BiHg2I2 in No. 2 / ML-r²SCAN+rVV10 / hole mass: 0.6 m_e
NaPbScF6 in No. 102 / ML-r²SCAN / hole mass: 3.0 m_e